A fitted model's guesses for real and hypothetical materials (not simulated directly).

HfZr8MoGa2 [Cccm], (100) surface by ML-r2SCAN → surface energy 1.75 J m-2
Pbcn Mo2C(010) on P-3m1 Ge2Sb2Te5(0001) by ML-r2SCAN+rVV10 with HSE06 band edges (remark: this method failed a lab check) → electron Schottky barrier 0.08 eV
LiMn(PtO3)2 [P1] by ML-HSE06 → predicted band gap 2.03 eV
interface of β-Ga1.5Al0.5O3 with β-Al1.25In0.5Ga0.25O3, (−201) orientation, at the in-plane lattice constant of β-In0.25Ga1.75O3 by an ML model of a dielectric-dependent hybrid + spin-orbit coupling (remark: this method failed a lab check) → band offset VBM(β-Al0.5Ga1.5O3) − VBM(β-Al1.25In0.5Ga0.25O3) 0.01 eV
RuSb [Pnma], neutral Sb-site vacancy, Sb-rich growth conditions by ML-r2SCAN → defect formation energy 3.26 eV
interface of AlP0.9375As0.0625 with GaP0.4375As0.5625, (001) orientation, at the in-plane lattice constant of GaP by ML-HSE06 + spin-orbit coupling (remark: this method failed a lab check) → band offset VBM(AlAs0.0625P0.9375) − VBM(GaAs0.5625P0.4375) -0.98 eV
PbS [Cmcm], (1 1 1) face, from the bulk band edges by ML-r2SCAN+rVV10 → ionization energy 5.03 eV
Mn2GaC [P63/mmc], (0001) surface by ML-RPBE → E_ads(N) from RPBE -0.54 eV
MgInAg11Se3S6 [P-4] by ML-DD-RSH-CAM with spin-orbit coupling → predicted band gap 1.03 eV
Sr2SnO4 [I4/mmm] by ML-HSE06, on the structure from r2SCAN+rVV10 → ion-clamped dielectric constant from the HSE06 hybrid functional 3.52
interface of Ga0.3125Al0.6875P with AlP0.5As0.5, (001) orientation, at the in-plane lattice constant of AlAs0.3125P0.6875 by ML-HSE06 + spin-orbit coupling (remark: this method failed a lab check) → band offset VBM(Al0.6875Ga0.3125P) − VBM(AlAs0.5P0.5) -0.07 eV
1L PtS2 supported on ZrSiS by ML-r2SCAN+rVV10 → unrelaxed interfacial cleavage energy 0.28 J m-2
Li2V4O11 [C2], at a temperature of 300 K by ML-r2SCAN → lattice thermal conductivity without isotope scattering 1.75 W m⁻¹ K⁻¹
Sr2NaInO4 [Pmm2] by ML-r2SCAN → mh* 2.07 mₑ
TmLa2O4F [P32], Cl on O's site by ML-HSE06 (remark: further charges may be stable; 4f levels left out) → (+1/0) charge transition level above the VBM 4.89 eV
Cd2ZnS3 [Cc], (2 2 -1) face by ML-r2SCAN → surface energy 0.52 J m-2